Machine-learning estimates, not calculations

surrogate r2SCAN+rVV10 run on BaZnOS(010) [Cmcm]/CuAlO₂(011̄2) [R3̄m] interface finished: work of separation (WoS) = 0.98 J/m^2
surrogate r2SCAN+rVV10 run on Pt₅Se₄(001) [P2₁/c]/Au₂O₃(110) [Fdd2] interface (remark: this method failed a lab check: work of separation) finished: work of separation (WoS) = 1.39 J/m^2
surrogate r2SCAN+rVV10 run on Mo₃Si(100) [Pm3̄n]/Gd₂Ti₂O₇(110) [Fd3̄m] interface (remark: this method failed a lab check: work of separation) finished: work of separation (WoS) = 1.52 J/m^2
surrogate r2SCAN+rVV10 run on PtIn₂(110) [Fm3̄m]/KCl(100) [Fm3̄m] interface (remark: this method failed a lab check: work of separation) finished: work of separation (WoS) = 0.33 J/m^2